Surrogate-model predictions

## bixbyite In2O3, interstitial Cu atom next to the Al-on-In substitution
surrogate HSE06 results
binding energy with pair and constituents neutral: 0.42 eV

## 3C-SiC, sodium in place of one silicon atom next to platinum substituting for silicon
surrogate HSE06 results
remark: shallow levels aren't counted
+1/0 ionization level above the VBM: 0.39 eV

## Si in Fd-3m, Si-site B with an adjacent Si vacancy in charge state -2, diamond-cubic
ML-r2SCAN results
rate-limiting migration barrier: 2.16 eV

## cubic BN, vacancy on the N site beside Sc replacing a B atom
ML-predicted HSE06 results
binding energy (positive if they attract) (Sc_B(0) + v_N(0) → Sc_B–v_N(0)): 3.11 eV